Approximate values from a learned model for possibly hypothetical materials (not calculations)

P-3m1 Ba5Ta4O15(0001) on Pnma NiSi(001) by ML-r2SCAN+rVV10 (remark: this method failed a lab check) -> work of separation 1.17 J/m²
tetragonal ZnCN<sub>2</sub> (110) on an orthorhombic Cu<sub>3</sub>PSe<sub>4</sub> (110) substrate by ML-r2SCAN+rVV10 (remark: this method failed a lab check) -> work of separation 0.38 J/m²
tetragonal ZnSnAs<sub>2</sub> (100) on a trigonal BaMg<sub>2</sub>P<sub>2</sub> (0001) substrate by ML-r2SCAN+rVV10 (remark: this method failed a lab check) -> work of separation 0.87 J/m²
orthorhombic AlInN<sub>2</sub> (100) [wurtzite (11-20)] on a monoclinic Ga<sub>4</sub>GeO<sub>8</sub> (001) substrate by ML-r2SCAN+rVV10 (remark: this method failed a lab check) -> work of separation 2.36 J/m²
Fddd TiGe2(111) on Pm-3m HfIr3(111) by ML-r2SCAN+rVV10 (remark: this method failed a lab check) -> work of separation 3.70 J/m²
cubic LiBr (100) on an orthorhombic HfGe<sub>2</sub> (010) substrate by ML-r2SCAN+rVV10 (remark: this method failed a lab check) -> work of separation 0.82 J/m²
Im-3m Na(110) on P21/c La2SiO5(100) by ML-r2SCAN+rVV10 (remark: this method failed a lab check) -> work of separation 0.66 J/m²
orthorhombic CsO (011) on a cubic Si (111) substrate by ML-r2SCAN+rVV10 (remark: this method failed a lab check) -> work of separation 0.52 J/m²